Learned estimates of DFT results for known or invented materials (not simulated directly)

With ML-r2SCAN+rVV10, we obtain for the (4 0 1̄) surface of ScTeHf₄ (C2/m, monoclinic) a surface energy of 1.6 J/m².